Estimates for ideal, clean interfaces

ML-r2SCAN+rVV10 run on YCo₅ (0001) deposited on KCl (110) (remark: this method failed a lab check: work of separation) finished: interfacial work of separation = 0.64 J m-2
ML-r2SCAN+rVV10 run on Pd₅B₂ (100) deposited on LaGaO₃ (110) (remark: this method failed a lab check: work of separation) finished: interfacial work of separation = 1.28 J m-2
ML-r2SCAN+rVV10 run on CuAu (001) deposited on LaZn₅ (10-10) finished: interfacial work of separation = 3.16 J m-2
ML-r2SCAN+rVV10 run on V₅Si₃ (100) deposited on ScAuSn (110) (remark: this method failed a lab check: work of separation) finished: interfacial work of separation = 3.05 J m-2
ML-r2SCAN+rVV10 run on P21/m HfTe3(001) on I4/mmm Pt2Si(112) finished: interfacial work of separation = 0.93 J m-2
ML-r2SCAN+rVV10 run on Cu (100) deposited on BPO₄ (100) (remark: this method failed a lab check: work of separation) finished: interfacial work of separation = 0.47 J m-2
ML-r2SCAN+rVV10 run on HfRu (100) deposited on ScNi₂ (111) finished: interfacial work of separation = 4.56 J m-2
ML-r2SCAN+rVV10 run on Pm-3m YMg(111) on Pnma GdGaO3(110) (remark: this method failed a lab check: work of separation) finished: interfacial work of separation = 2.36 J m-2
ML-r2SCAN+rVV10 run on Au (110) deposited on FeNi₃ (110) finished: interfacial work of separation = 3.22 J m-2
ML-r2SCAN+rVV10 run on Co₂MnAl (110) deposited on VN (100) finished: interfacial work of separation = 2.97 J m-2
ML-r2SCAN+rVV10 run on SrF₂ (110) deposited on BaO (100) finished: interfacial work of separation = 0.83 J m-2
ML-r2SCAN+rVV10 run on TiW (110) [bcc (110)] deposited on PtIn₂ (110) finished: interfacial work of separation = 3.58 J m-2
ML-r2SCAN+rVV10 run on Pm-3m CsCl(110) on P21/c LaTaO4(100) finished: interfacial work of separation = 0.9 J m-2
ML-r2SCAN+rVV10 run on Fm-3m Al(111) on R-3 ZnPdF6(01-12) (remark: this method failed a lab check: work of separation) finished: interfacial work of separation = 4.37 J m-2
ML-r2SCAN+rVV10 run on Mo (110) deposited on Bi₂O₃ (10-1) (remark: this method failed a lab check: work of separation) finished: interfacial work of separation = 1.24 J m-2
ML-r2SCAN+rVV10 run on Mg (0001) deposited on Cu₂GeTe₃ (121) finished: interfacial work of separation = 1.02 J m-2